{"compound": "Sc₆CN₅", "space_group": "C2/m", "method": "ML-DFT-r2SCAN", "C33 [GPa]": 404}